# Predictions of a model fitted to DFT for known or invented materials (not first-principles results)

Formula  Functional  Remark  Result
interface of β-Al$_{1.25}$In$_{0.25}$Ga$_{0.5}$O$_{3}$ with β-AlIn$_{0.25}$Ga$_{0.75}$O$_{3}$ (substrate: β-Ga$_{2}$O$_{3}$(001))  an ML model of a dielectric-dependent hybrid+SOC  this method failed a lab check  CBO (β-AlIn$_{0.25}$Ga$_{0.75}$O$_{3}$ − β-Al$_{1.25}$In$_{0.25}$Ga$_{0.5}$O$_{3}$) -0.12 eV
CaSn0.75Ti0.25O3/KNbO3 on Ba0.5Ca0.5SnO3(001)  an ML model of a dielectric-dependent hybrid+SOC  this method failed a lab check  CBO (KNbO$_{3}$ − CaSn$_{0.75}$Ti$_{0.25}$O$_{3}$) -1.60 eV
interface of β-(In$_{0.125}$Ga$_{0.875}$)$_{2}$O$_{3}$ with β-AlIn$_{0.5}$Ga$_{0.5}$O$_{3}$ (substrate: β-Al$_{0.75}$In$_{0.25}$GaO$_{3}$(010))  an ML model of a dielectric-dependent hybrid+SOC  this method failed a lab check  CBO (β-AlIn$_{0.5}$Ga$_{0.5}$O$_{3}$ − β-In$_{0.25}$Ga$_{1.75}$O$_{3}$) 0.27 eV
interface of β-(Al$_{0.375}$Ga$_{0.625}$)$_{2}$O$_{3}$ with β-(In$_{0.125}$Ga$_{0.875}$)$_{2}$O$_{3}$ (substrate: β-Al$_{0.25}$Lu$_{1.75}$O$_{3}$(001))  an ML model of a dielectric-dependent hybrid+SOC  this method failed a lab check  CBO (β-In$_{0.25}$Ga$_{1.75}$O$_{3}$ − β-Al$_{0.75}$Ga$_{1.25}$O$_{3}$) -0.75 eV